cubic YMg(100)/orthorhombic Sr$_2$Nb$_2$O$_7$(010) Schottky contact by ML-r²SCAN+rVV10 with HSE06 band edges (remark: this method failed a lab check) => Φ$_{Bn}$ 0.00 eV
β′-NbRu(101)/cubic BeS(100) Schottky contact by ML-r²SCAN+rVV10 with HSE06 band edges (remark: this method failed a lab check) => Φ$_{Bn}$ 1.69 eV
hexagonal Ta$_3$AlC$_2$(0001)/rhombohedral TlBiTe$_2$(10-14) Schottky contact by ML-r²SCAN+rVV10 with HSE06 band edges (remark: this method failed a lab check) => Φ$_{Bn}$ -0.36 eV
L12 NbRh$_3$(110)/cubic AlP(110) Schottky contact by ML-r²SCAN+rVV10 with HSE06 band edges (remark: this method failed a lab check) => Φ$_{Bn}$ 0.91 eV
I4/mmm TiAl3(112) on Pnnm OsSb2(010) by ML-r²SCAN+rVV10 with HSE06 band edges (remark: this method failed a lab check) => Φ$_{Bn}$ 0.04 eV
Fm-3m Pb(110) on Pnma Ca2SiO4(100) by ML-r²SCAN+rVV10 with HSE06 band edges (remark: this method failed a lab check) => Φ$_{Bn}$ 2.45 eV
cubic Mo$_3$Ge(110)/orthorhombic Rh$_2$S$_3$(010) Schottky contact by ML-r²SCAN+rVV10 with HSE06 band edges (remark: this method failed a lab check) => Φ$_{Bn}$ 0.49 eV
tetragonal MoO$_2$(001)/cubic Gd$_2$O$_3$(110) Schottky contact by ML-r²SCAN+rVV10 with HSE06 band edges (remark: this method failed a lab check; 4f levels left out) => Φ$_{Bn}$ 1.83 eV
Pm-3m RuAl(110) on Pnma BaCO3(101), fit 2 by ML-r²SCAN+rVV10 with HSE06 band edges (remark: this method failed a lab check) => Φ$_{Bn}$ 2.71 eV
bcc Nb(110)/perovskite CaSnO$_3$(010) Schottky contact by ML-r²SCAN+rVV10 with HSE06 band edges (remark: this method failed a lab check) => Φ$_{Bn}$ 0.39 eV
P63mc MoN(11-20) on C2/m Ga4GeO8(20-1) by ML-r²SCAN+rVV10 with HSE06 band edges (remark: this method failed a lab check) => Φ$_{Bn}$ 0.21 eV
rhombohedral Ti$_8$C$_5$(0001)/tetragonal Ba$_2$TiSi$_2$O$_8$(100) Schottky contact by ML-r²SCAN+rVV10 with HSE06 band edges (remark: this method failed a lab check) => Φ$_{Bn}$ 1.16 eV
tetragonal Ti$_2$N(210)/orthorhombic YAlO$_3$(110) Schottky contact, coincidence cell 3 by ML-r²SCAN+rVV10 with HSE06 band edges (remark: this method failed a lab check) => Φ$_{Bn}$ 2.51 eV
hexagonal Ta$_4$AlC$_3$(0001)/tetragonal BaCu$_2$O$_2$(100) Schottky contact by ML-r²SCAN+rVV10 with HSE06 band edges (remark: this method failed a lab check) => Φ$_{Bn}$ 0.63 eV
ε-Cu$_{15}$Si$_4$(100)/cubic GaSb(110) Schottky contact, coincidence cell 2 by ML-r²SCAN+rVV10 with HSE06 band edges (remark: this method failed a lab check) => Φ$_{Bn}$ 0.45 eV
cubic ThN(111)/monoclinic Ga$_2$S$_3$(010) Schottky contact by ML-r²SCAN+rVV10 with HSE06 band edges (remark: this method failed a lab check) => Φ$_{Bn}$ 1.11 eV
bcc Nb(110)/cubic CoCr$_2$O$_4$(111) Schottky contact by ML-r²SCAN+rVV10 with HSE06 band edges (remark: this method failed a lab check) => Φ$_{Bn}$ 1.60 eV
tetragonal ZrH$_2$(101)/rhombohedral Al$_2$O$_3$(0001) Schottky contact by ML-r²SCAN+rVV10 with HSE06 band edges (remark: this method failed a lab check) => Φ$_{Bn}$ 4.33 eV
P6/mmm YSi2(10-11) on R-3c Ga2O3(0001) by ML-r²SCAN+rVV10 with HSE06 band edges (remark: this method failed a lab check) => Φ$_{Bn}$ 0.82 eV
hexagonal AuSn(0001)/orthorhombic antiperovskite Sr$_3$SiO(010) Schottky contact by ML-r²SCAN+rVV10 with HSE06 band edges (remark: this method failed a lab check) => Φ$_{Bn}$ 0.79 eV
tetragonal Sn(110)/rhombohedral B(10-11) Schottky contact by ML-r²SCAN+rVV10 with HSE06 band edges (remark: this method failed a lab check) => Φ$_{Bn}$ 1.64 eV
B2 ErMg(110)/tetragonal AgInS$_2$(103) Schottky contact by ML-r²SCAN+rVV10 with HSE06 band edges (remark: this method failed a lab check; 4f levels left out) => Φ$_{Bn}$ -0.05 eV
orthorhombic Pd$_2$B(101)/c-BN(110) Schottky contact by ML-r²SCAN+rVV10 with HSE06 band edges (remark: this method failed a lab check) => Φ$_{Bn}$ 2.92 eV
I4/mmm WSi2(001) on Fm-3m KF(100) by ML-r²SCAN+rVV10 with HSE06 band edges (remark: this method failed a lab check) => Φ$_{Bn}$ 2.95 eV